# Neural-network predictions (not first-principles results)

| Crystal | Theory | Remark | Dens. [g/cc] |
|---|---|---|---|
| melt-quenched amorphous Hf-Al-Si-Y-O-N (cation ratio Hf:Al:Si:Y = 32:26:24:18, N/(N+O) = 0.5) | ML-r2SCAN+rVV10 | a learned potential made the glass | 5.9 |
| melt-quenched amorphous NbSiOx (Nb:Si = 75:25) | ML-r2SCAN+rVV10 | a learned potential made the glass | 3.7 |
| melt-quenched amorphous Ge–Si–Te (21 at.% Ge, 22 at.% Si and 57 at.% Te) | ML-r2SCAN+rVV10 | a learned potential made the glass | 4.7 |
| melt-quenched amorphous TiBiOx (Ti:Bi = 57:43) | ML-r2SCAN+rVV10 | a learned potential made the glass | 6.4 |
| amorphous Mn66Co25Hf9 | ML-r2SCAN meta-GGA | a learned potential made the glass | 7.8 |
| amorphous Zn46Mg22Ga22As10 oxide | ML-r2SCAN+rVV10 | a learned potential made the glass | 4.8 |
| melt-quenched amorphous tin hafnium oxide (Sn₀.₈₃Hf₀.₁₇O₂) | ML-r2SCAN+rVV10 | a learned potential made the glass | 7.1 |
| amorphous Co85Hf8W7 | ML-r2SCAN meta-GGA | a learned potential made the glass | 10.7 |
| melt-quenched amorphous ZrTaSiOx (Zr:Ta:Si = 58:22:20) | ML-r2SCAN+rVV10 | a learned potential made the glass | 5.4 |
| amorphous Zr67Si23Hf10 oxide | ML-r2SCAN+rVV10 | a learned potential made the glass | 5.2 |
| amorphous Si37Na24Mo23B16 oxide | ML-r2SCAN+rVV10 | a learned potential made the glass | 3.0 |
| melt-quenched amorphous Hf-B-O-N (cation ratio Hf:B = 63:37, N/(N+O) = 0.69) | ML-r2SCAN+rVV10 | a learned potential made the glass | 8.0 |
| melt-quenched amorphous TaTiScZrOx (Ta:Ti:Sc:Zr = 51:21:15:13) | ML-r2SCAN+rVV10 | a learned potential made the glass | 6.4 |
| amorphous Sb78Sc22 oxide | ML-r2SCAN+rVV10 | a learned potential made the glass | 5.4 |
| amorphous Si60Ti17B13Al10 oxide | ML-r2SCAN+rVV10 | a learned potential made the glass | 2.4 |
| melt-quenched amorphous TeWNbOx (Te:W:Nb = 74:16:10) | ML-r2SCAN+rVV10 | a learned potential made the glass | 5.7 |
| melt-quenched amorphous Al-B-O-N (cation ratio Al:B = 64:36, N/(N+O) = 0.1) | ML-r2SCAN+rVV10 | a learned potential made the glass | 2.8 |
| melt-quenched amorphous Zr–As–Sb–S (11 at.% Zr, 23 at.% As, 7 at.% Sb and 59 at.% S) | ML-r2SCAN+rVV10 | a learned potential made the glass | 3.5 |
| melt-quenched amorphous zinc magnesium oxide (Zn₀.₈₆Mg₀.₁₄O) | ML-r2SCAN+rVV10 | a learned potential made the glass | 5.1 |
| melt-quenched amorphous Sn–Si–Se (14 at.% Sn, 18 at.% Si and 68 at.% Se) | ML-r2SCAN+rVV10 | a learned potential made the glass | 4.1 |
| melt-quenched amorphous In–Ge–Sb–Se (21 at.% In, 20 at.% Ge, 21 at.% Sb and 38 at.% Se) | ML-r2SCAN+rVV10 | a learned potential made the glass | 5.6 |
| amorphous Ta66Bi23Ti11 oxide | ML-r2SCAN+rVV10 | a learned potential made the glass | 7.6 |
| a-W–Ta–Zr (57 at.% W, 28 at.% Ta and 15 at.% Zr) | ML-r2SCAN meta-GGA | a learned potential made the glass | 15.4 |
| melt-quenched amorphous Ge–As–Sb–Se (25 at.% Ge, 29 at.% As, 7 at.% Sb and 39 at.% Se) | ML-r2SCAN+rVV10 | a learned potential made the glass | 4.7 |
| amorphous Nb57Ta32Hf11 oxide | ML-r2SCAN+rVV10 | a learned potential made the glass | 5.6 |
| melt-quenched amorphous SiBAlOx (Si:B:Al = 70:20:10) | ML-r2SCAN+rVV10 | a learned potential made the glass | 2.2 |
| melt-quenched amorphous hafnium magnesium oxide (Mg/(Hf+Mg) = 0.24) | ML-r2SCAN+rVV10 | a learned potential made the glass | 8.5 |
| melt-quenched amorphous AlMgZrOx (Al:Mg:Zr = 55:26:19) | ML-r2SCAN+rVV10 | a learned potential made the glass | 3.6 |
| melt-quenched amorphous SiYOx (Si:Y = 56:44) | ML-r2SCAN+rVV10 | a learned potential made the glass | 3.7 |
| melt-quenched amorphous ZrGaOx (Zr:Ga = 59:41) | ML-r2SCAN+rVV10 | a learned potential made the glass | 5.4 |
| melt-quenched amorphous Ge–Sb–Te (8 at.% Ge, 11 at.% Sb and 81 at.% Te) | ML-r2SCAN+rVV10 | a learned potential made the glass | 5.7 |
| melt-quenched amorphous Hf–Si–Te (69 at.% Hf, 18 at.% Si and 13 at.% Te) | ML-r2SCAN meta-GGA | a learned potential made the glass | 12.0 |